Estimated by a model fitted to DFT

zinc-blende ZnTe [F-43m], interstitial Cr (Cr_i) diffusion, triply positive by ML-predicted DFT (r2SCAN) -> migration barrier 1.08 eV